cubic W-Mo-Cr compound W7Mo24Cr (3 3 1) surface (Fm-3m) / ML-DFT (r2SCAN) / work function 4.28 eV
tetragonal Zr-Tl compound ZrTl3 (1 1 6) surface (I4/mmm) / ML-r2SCAN+rVV10 / work function 3.99 eV